# Estimates from a network trained on simulations for known or invented materials (not simulated directly)

We ran ML-r²SCAN with HSE06 band edges on Ti3SiC2 on 6H-SiC(0001) (remark: this method failed a lab check) and found that its electron injection barrier is 0.9 eV.

We ran ML-r²SCAN+U on NiCl2·6H2O (C2/m) and found that its G-modulus is 10 GPa.

We ran ML-r2SCAN on the (0001) surface of K4Au3I (R-3m) and found that its surface energy σ is 0.2 J/m2.

When Cs4SnO4 (P-1) is calculated with ML-r2SCAN, the predicted E_gap is 3.0 eV.

When a HfC/InP(001) Schottky contact is calculated with ML-r2SCAN, the interfacial energy γ is 0.6 J/m2.

We ran ML-r2SCAN on a (211)-oriented surface of lithium zinc tin selenide Li2ZnSnSe4 (Pmn2_1) and found that its valence band maximum below the vacuum level is 5.9 eV.

When a rhombohedral Ga2O3(01-12)/YOF(01-12) heterostructure is calculated with ML-r²SCAN+rVV10 with HSE06 band edges, the valence band lineup (Ga2O3 measured from YOF) is 0.0 eV.

When intermetallic HfNb2Ga4 (I4/mmm) is calculated with ML-r2SCAN, the G-modulus is 92 GPa.

When LaScO3/La0.5Y0.5ScO3 on PbSnO3(001) is calculated with an ML model of a dielectric-dependent hybrid+SOC (remark: this method failed a lab check), the conduction band lineup (La0.5Y0.5ScO3 measured from LaScO3) is 0.0 eV.

We ran ML-r²SCAN+rVV10 with HSE06 band edges on an InSb(110)/LiAlGe(110) heterostructure and found that its valence band lineup (InSb measured from LiAlGe) is -0.4 eV.

When amorphous Si65Ba25Te10 oxide is calculated with ML-r²SCAN+rVV10 (remark: a learned potential made the glass), the mass density is 3.6 g cm⁻³.

We ran ML-r²SCAN+rVV10 on the NiSeS(111) surface (P2_13) and found that its valence band maximum below the vacuum level is 5.5 eV.